Predictions of a model fitted to DFT for materials that may not exist (not first-principles results).

Calculations on the cesium mercury tin oxide Cs2Hg3Sn2O8 (P-1) with ML-r²SCAN+rVV10 yield a shear modulus G of 12 GPa.
Calculations on NpP2IO8 (P-1) with ML-DFT-r2SCAN yield a shear modulus G of 24 GPa.
Calculations on Mg5VInCu12 (Pmma) with ML-DFT-r2SCAN yield a shear modulus G of 43 GPa.
Calculations on strontium monogermanide (P21/c) with ML-DFT-r2SCAN yield a shear modulus G of 27 GPa.